W₂In₂Ti₄N₅ (Fmmm, No. 69) by ML-r²SCAN => plasma frequency 3.74 eV
AlCuPdSr (R3m, No. 160) by ML-r²SCAN => plasma frequency 5.90 eV
BiSn₃Cd₂Sb₅ (P3m1, No. 156) by ML-r2SCAN+rVV10 => plasma frequency 2.73 eV
Ag₄Te₂P (C2/m, No. 12) by ML-r²SCAN => plasma frequency 3.03 eV